KTaO3/LaGaxY1−xO3 (x = 0.25) heterojunction, coherently strained to (001)-oriented KTaO3
functional: an ML model of a dielectric-dependent hybrid+SOC
remark: this method failed a lab check
E_c(LaGa0.25Y0.75O3) - E_c(KTaO3): 2.85 eV

monolayer MoSi2N4 on Mo(100)
functional: ML-r²SCAN+rVV10 with HSE06 band edges
remark: this method failed a lab check
electron Schottky barrier: -0.05 eV

Ge/Zn0.4375Mg0.5625S0.1875Se0.8125 heterojunction, coherently strained to (001)-oriented AlP0.5Sb0.5
functional: ML-HSE06+SOC
remark: this method failed a lab check
E_c(Zn0.4375Mg0.5625S0.1875Se0.8125) - E_c(Ge): 0.47 eV

PtTi2Ga2 in P4/mbm
functional: ML-r²SCAN
ω_p: 1.96 eV

WSr3O6 in R-3, rhombohedral
functional: ML-r²SCAN
electron effective mass: 1.63 mₑ

NaBi4Ca2O4F9 in C2/c
functional: ML-HSE06
heat of formation: -2.54 eV per atom

BaInGe4N7 in P63mc
functional: ML-r²SCAN+rVV10
bulk modulus B_0: 172 GPa

InxGa1−xAs (x = 0.9375)/In0.375Al0.625As0.5Sb0.5 heterojunction, coherently strained to (001)-oriented AlSb
functional: ML-HSE06+SOC
remark: this method failed a lab check
E_c(In0.375Al0.625As0.5Sb0.5) - E_c(In0.9375Ga0.0625As): 1.02 eV

Mg2GeSe4 in Pnma, Sc on Ge's site
functional: ML-DD-RSH-CAM
remark: further charges may be stable
acceptor ionization energy (0/-): 0.79 eV

HfGaF5 in C2/c, monoclinic
functional: ML-r²SCAN
hole effective mass: 2.27 mₑ

Sr4Pt6O19 in I23, (110) surface
functional: ML-RPBE
E_ads(H) from RPBE: -1.95 eV

Pt2NiZr in P4/mmm, tetragonal
functional: ML-r²SCAN
bulk modulus B_0: 225 GPa